Surrogate-model predictions

ML-estimated r2SCAN+rVV10 predicts that Pm-3m SrTl(111) on Pm-3m LaPd3(111) has a work of separation of 2.27 J/m².
ML-estimated r2SCAN+rVV10 predicts that R-3c InF3(01-12) on Fm-3m Xe(111) has a work of separation of 0.21 J/m².
ML-estimated r2SCAN+rVV10 gives P63/mmc BN(0001) on F-43m BeSe(111)A a work of separation of 0.38 J/m².
ML-estimated r2SCAN+rVV10 gives R32 Ni3S2(10-11) on Pnma SrSnO3(001) (remark: this method failed a lab check: work of separation) a work of separation of 0.86 J/m².
ML-estimated r2SCAN+rVV10 gives the Pb(111)/N-ended tungsten carbide-type TaN(101̄2) interface (remark: this method has passed no lab check, and failed one on pairs that react) a work of separation of 0.98 J/m².
ML-estimated r2SCAN+rVV10 gives the CuAu(101)/Y-ended YB₂(112̄1) interface (remark: this method has passed no lab check, and failed one on pairs that react) a work of separation of 2.51 J/m².
ML-estimated r2SCAN+rVV10 gives Al(100) on top of Si(110) (remark: this method failed a lab check: work of separation) a work of separation of 2.09 J/m².
ML-estimated r2SCAN+rVV10 predicts that LaH₂(110) on top of CuAlSe₂(110) (remark: this method failed a lab check: work of separation) has a work of separation of 1.41 J/m².
ML-estimated r2SCAN+rVV10 predicts that CrSi₂(101̄0) on top of BP(110) has a work of separation of 2.9 J/m².
ML-estimated r2SCAN+rVV10 gives LuMg(111) on top of Fe₄N(111) a work of separation of 3.63 J/m².
ML-estimated r2SCAN+rVV10 predicts that Ti₂InN(101̄0) on top of Zr₃AlN(010) has a work of separation of 1.9 J/m².
ML-estimated r2SCAN+rVV10 predicts that HfIr₃(111) on top of Tm₂O₂S(0001) (remark: this method failed a lab check: work of separation) has a work of separation of 2.07 J/m².
ML-estimated r2SCAN+rVV10 predicts that Hf(0001) on top of Ba₃P₂O₈(0001) (remark: this method failed a lab check: work of separation) has a work of separation of 0.63 J/m².
ML-estimated r2SCAN+rVV10 predicts that Hf₃AlN(001) on top of TaMoN(001) has a work of separation of 2.68 J/m².
ML-estimated r2SCAN+rVV10 gives BaMoO₃(100) on top of BP(100) (remark: this method failed a lab check: work of separation) a work of separation of 2.88 J/m².
ML-estimated r2SCAN+rVV10 predicts that the In(101)/Ni₂Si(100) interface (remark: this method has passed no lab check, and failed one on pairs that react) has a work of separation of 2.13 J/m².
ML-estimated r2SCAN+rVV10 predicts that RhTe(101̄0) on top of Ba₃P₄(010) (remark: this method failed a lab check: work of separation) has a work of separation of 0.89 J/m².
ML-estimated r2SCAN+rVV10 predicts that hexagonal Co(0001) on top of CaZnF₄(101) (remark: this method failed a lab check: work of separation) has a work of separation of 0.98 J/m².
ML-estimated r2SCAN+rVV10 predicts that SrSn₂As₂(0001) on top of Ni₃Ge(100) has a work of separation of 2.27 J/m².
ML-estimated r2SCAN+rVV10 predicts that Pm-3m CsCl(110) on R-3m KYS2(10-14) has a work of separation of 0.39 J/m².
ML-estimated r2SCAN+rVV10 predicts that ZrIr₃(100) on top of MgCu₂(100) has a work of separation of 3.94 J/m².
ML-estimated r2SCAN+rVV10 gives Pnma ZrPtGe(100) on Pmmn Cu3Ge(001) a work of separation of 3.11 J/m².
ML-estimated r2SCAN+rVV10 predicts that HoHg(100) on top of Ni₂Si(100) has a work of separation of 3.99 J/m².
ML-estimated r2SCAN+rVV10 gives P4/nmm PaAs2(001) on Pa-3 SrN2O6(100) (remark: this method failed a lab check: work of separation) a work of separation of 0.6 J/m².